# Learned estimates of DFT results for materials that may not exist

Compound	Space group	System	Functional	Remark	Result
MgCdTeS	I-4m2	at 300 K	ML-r2SCAN+rVV10	-	kL (no isotope scattering) 5.4 W/m-K
BaSn7P10	P1	interstitial P	ML-DFT-HSE06	further charges may be stable	E(+/0) - E_VBM 1.04 eV
Ca3N5Y3	No. 2	-	ML-DFT-r2SCAN	-	mh* 1.16 m₀
B2KPt6Tl	No. 191	(11-21) surface	ML-r2SCAN+rVV10	-	surface formation energy 1.37 J m⁻²
interface between crystalline CaTi and amorphous Al2O3	-	-	ML-DFT-r2SCAN	a learned potential made the glass	W_sep (unrelaxed) 3.61 J m⁻²
Sc2Ti2O7	Pnma	(101) surface	ML-DFT-r2SCAN	-	ionisation energy 6.98 eV
4H-SiC–amorphous Nd2Si2O7 interface	-	-	ML-r2SCAN with hybrid band edges	a learned potential made the glass; this method failed a lab check; 4f levels left out	CBO (Nd2Si2O7 relative to 4H-SiC) 1.62 eV
CsMg3P3Zn	No. 25	-	ML-DFT-r2SCAN	-	static dielectric constant κ 13.2
I2O6Sr	No. 15	-	ML-DFT-r2SCAN	-	static dielectric constant κ 9.0
KBiS2	P21/c	-	ML-DFT-HSE06	-	estimated band gap 2.22 eV
amorphous Si50Ti27Y23 oxide	-	-	an ML model of a learned potential	-	ρ 3.38 g/cm^3
AgZn2AlTe4	I-42m	neutral Zn vacancy, Zn-rich	ML-r2SCAN+rVV10	-	E_f 2.27 eV
NiH28C18S2N14O2	No. 115	-	ML-DFT-HSE06	-	estimated band gap 4.39 eV
Au(111) on MgCO3(10−14) (calcite structure)	-	-	ML-r2SCAN+rVV10 with HSE06 band edges	-	electron Schottky barrier 3.50 eV
CuGa8Nd2Ni	No. 115	-	ML-DFT-r2SCAN	-	shear modulus G 47.3 GPa
Mg(0001) coating on orthorhombic perovskite-structured YAlO3(001)	-	-	ML-r2SCAN+rVV10 with HSE06 band edges	-	electron Schottky barrier 2.58 eV
BaAl2Sb2	Pnma	(011) surface, from the bulk band edges	ML-r2SCAN+rVV10	-	ionisation energy 3.54 eV
GaHf5N5Y6	No. 194	-	ML-DFT-r2SCAN	-	estimated band gap 0.00 eV
C13H10ClNO3S	No. 9	-	ML-r2SCAN+rVV10	-	me* 7.9 m₀
Hf2N2Y	No. 166	-	ML-DFT-r2SCAN	-	shear modulus G 117 GPa
AgSr2Zn	No. 38	-	ML-DFT-r2SCAN	without LO-TO splitting	ω_max(Γ) 157 1/cm
La0.5Y0.5Al0.75In0.25O3/CaHfO3 on K0.5Ag0.5NbO3(001)	-	-	an ML model of a dielectric-dependent hybrid + SOC	this method failed a lab check	conduction-band edge of CaHfO3 above that of La0.5Y0.5Al0.75In0.25O3 -0.26 eV
Ti3Os3Si2Ni	P-62m	(10-10) surface	ML-DFT-r2SCAN	-	surface formation energy 2.80 J m⁻²
interface between PbPt and amorphous ZrO2, with 2 O/nm² at the interface	-	-	ML-DFT-r2SCAN	a learned potential made the glass	W_sep (unrelaxed) 1.40 J m⁻²